LaTi(PO4)2 [C2, no. 5] was studied in ML-r2SCAN+U, where its hole mass equals 27.9 m_e.

Within ML-r2SCAN+rVV10, FrRb3Na2Bi2 [P3m1] is found to have an estimated band gap of 0.24 eV.

a-W7Sb11Te82 (at.%) was studied in ML-r2SCAN+rVV10 (remark: a learned potential made the glass), where its formation energy equals 0.06 eV/atom.

Within ML-DFT (r2SCAN), ordered Sr0.5Ca0.5RuO4 [R-3, no. 148] is found to have a shear modulus of 16.9 GPa.

Within ML-r2SCAN+rVV10 with HSE06 band edges, P4/nmm TmOI(001) on F-43m SiC(110) (remark: 4f levels left out) is found to have a valence offset (film less substrate) of -0.39 eV.

Within ML-r2SCAN with hybrid band edges, a-Ga0.8Sn0.2O1.6/InAlAs2 (remark: a learned potential made the glass; this method failed a lab check) is found to have an electron barrier of -0.71 eV.

ZnSc2Ag2 [Imma, no. 74] was studied in ML-DFT (r2SCAN), where its plasma frequency equals 3.74 eV.

Within ML-r2SCAN+rVV10, Li2NpPaCl8 [P-1, no. 2] is found to have an electron effective mass of 8.3 electron masses.

Within ML-DFT (r2SCAN), a (100)-oriented SnTbGa2 surface [P4/mmm, no. 123] is found to have an adsorption energy of H by r2SCAN of -0.02 eV.

the In0.25Ga0.75As–Al0.6875Ga0.3125As heterointerface, strained to GaAs (001) was studied in ML-HSE06 + SOC (remark: this method failed a lab check), where its hole barrier from the first layer into the second equals 0.50 eV.

cubic Pd3Sn(111)/cubic barium stannate (110) was studied in ML-r2SCAN+rVV10 (remark: this method failed a lab check), where its work of separation equals 1.37 J/m².

Cs3H3I2F4 [C2/m, no. 12] was studied in ML-r2SCANh (remark: without LO-TO splitting), where its highest zone-center phonon equals 2713 cm⁻¹.

PdGa on ZnO(000-1) was studied in ML-DFT (r2SCAN), where its interface energy equals 1.26 J/m².

monolayer h-BN on Nb(110) was studied in ML-r2SCAN+rVV10, where its unrelaxed work of separation equals 1.01 J/m².

Within ML-DFT (r2SCAN), Ti5Ni3IrRu [P4/mmm, no. 123] is found to have an estimated band gap of 0.00 eV.

Within ML-hybrid DFT (HSE06), BaCuSe2 [P2_1/c, no. 14] is found to have an estimated band gap of 1.05 eV.